Approximate values: calculated results with some random noise added.

Evaluating the relative energy (As site in bulk-like In$_{0.25}$Ga$_{0.75}$As vs. main interface site) for substitutional Te on the As site at the In$_{0.25}$Ga$_{0.75}$As/GaAs(001) interface (areal density 1.56 × 10¹⁴ cm⁻²) with approximate r2SCAN gives -0.1 eV.
For Tl in place of Ge or Si at the interface of Si0.5Ge0.5 on Si(110) (1.19×10¹⁴ per cm²) (remark: the alloy is an ordered stand-in), we find the approximate r2SCAN relative energy (Si site in bulk-like Si$_{0.5}$Ge$_{0.5}$ vs. main interface site) to be 0.05 eV.
At the approximate r2SCAN level, the E(Ge site, 6th atomic layer of Ge) − E(main interface site) for gallium replacing germanium or silicon at the interface of Si$_{0.5}$Ge$_{0.5}$ grown on (001)-oriented germanium (areal density 1.55 × 10¹⁴ cm⁻²) (remark: the alloy is an ordered stand-in) is 0.02 eV.
The table lists the approximate r2SCAN E(Ge site, 1st atomic layer of Ge) − E(main interface site) for Cu as an interstitial at the interface of Ge on Si0.25Ge0.75(001) (1.59×10¹⁴ per cm²) (remark: another sort of site lies lower; the alloy is an ordered stand-in) as about -0.48 eV.
In the case of the Si$_{0.5}$Ge$_{0.5}$/Si(110) heterostructure with an interfacial Ge or Si atom replaced by Bi (areal density 1.19 × 10¹⁴ cm⁻²) (remark: the alloy is an ordered stand-in), the energy change on moving the impurity from the main interface site to a substitutional site in the silicon interior from approximate HSE06 is -0.01 eV.
Using approximate HSE06, we find that the energy of the impurity replacing Ge in the third atomic layer of Si$_{0.25}$Ge$_{0.75}$ with respect to the main interface site for Ge on (001)-oriented Si$_{0.25}$Ge$_{0.75}$ with Bi occupying Ge or Si lattice sites at the interface (areal density 1.59 × 10¹⁴ cm⁻²) (remark: the alloy is an ordered stand-in) is about -0.01 eV.
Within approximate HSE06, the interstitial site energy in the bulk-like region of Si, referenced to the main interfacial site for Na_i at the Si/Si$_{0.75}$Ge$_{0.25}$(001) heterointerface (areal density 1.66 × 10¹⁴ cm⁻²) (remark: the alloy is an ordered stand-in) comes to about 0.15 eV.
For Se_As or Se_P at the In$_{0.5}$Al$_{0.5}$As/InP(001) interface (areal density 1.43 × 10¹⁴ cm⁻²), the relative energy (As site in bulk-like In$_{0.5}$Al$_{0.5}$As vs. main interface site) at the approximate HSE06 level of theory is about 0.1 eV.
The table lists the approximate r2SCAN impurity energy on the gallium sublattice in the fifth atomic plane of GaN, referenced to the principal interfacial site for Sc in place of Al or Ga at the interface of AlN on GaN(0001) (2.85×10¹⁴ per cm²) as 0.08 eV.
Applied to the Si$_{0.5}$Ge$_{0.5}$/Si(001) heterostructure with an interfacial Ge or Si atom replaced by Mg (areal density 1.69 × 10¹⁴ cm⁻²) (remark: the alloy is an ordered stand-in), approximate r2SCAN gives the relative energy when substituting for Si in the first Si$_{0.5}$Ge$_{0.5}$ atomic layer (main interface site = 0) as about 0.31 eV.
For a system consisting of substitutional Ge on the Al, Ga or In site at the In$_{0.5}$Al$_{0.5}$As/In$_{0.5}$Ga$_{0.5}$As(001) heterointerface (areal density 1.44 × 10¹⁴ cm⁻²), the approximate r2SCAN relative energy (In site in bulk-like In$_{0.5}$Al$_{0.5}$As vs. main interface site) is about 0.1 eV.
